Machine-learning estimates, not calculations

Calculations on the WC (11$\bar{2}$0) [P$\bar{6}$m2]/CuInSe$_2$ (103) [I$\bar{4}$2d] interface with surrogate r2SCAN+rVV10 (remark: this method failed a lab check: work of separation) yield a work of interfacial separation of 2.39 J/m².

With surrogate r2SCAN+rVV10, we obtain for Fm-3m DyH2(110) on P4/nmm ZrSiS(001) a work of interfacial separation of 1.17 J/m².

With surrogate r2SCAN+rVV10, we obtain for the ZrTe (10$\bar{1}$1) [P$\bar{6}$m2]/MgCl$_2$ (0001) [P$\bar{3}$m1] interface (remark: this method failed a lab check: work of separation) a work of interfacial separation of 0.37 J/m².

Calculations on the Pb (111)/YPO$_4$ (100) (zircon structure) interface with surrogate r2SCAN+rVV10 (remark: this method failed a lab check: a work of adhesion's change between two substrates) yield a work of separation (WoS) of 0.44 J/m².

Calculations on Fm-3m TbAs(100) on P63/mmc SrCuAs(10-10) with surrogate r2SCAN+rVV10 (remark: this method failed a lab check: work of separation) yield a work of interfacial separation of 1.24 J/m².

With surrogate r2SCAN+rVV10, we obtain for the SrGa$_4$ (101) [I4/mmm]/WS$_2$ (0001) [P6$_3$/mmc] interface (remark: this method failed a lab check: work of separation) a work of interfacial separation of 0.76 J/m².

With surrogate r2SCAN+rVV10, we obtain for the Au (110) [Fm$\bar{3}$m]/InS (101) [Pnnm] interface (remark: this method failed a lab check: work of separation) a work of interfacial separation of 1.16 J/m².

Calculations on the Nb$_3$Pt (110) [Pm$\bar{3}$n]/Ni (110) [Fm$\bar{3}$m] interface with surrogate r2SCAN+rVV10 yield a work of interfacial separation of 4.77 J/m².